Crystal & Symmetry & Theory & Efficiency of an ideal solar cell 0.5 μm thick by direct absorption [%] \\
\hline
CaMgRb$_2$Sb$_2$ & C2/m, monoclinic & ML-r2SCAN+rVV10 shifted to the HSE06 gap & 20 \\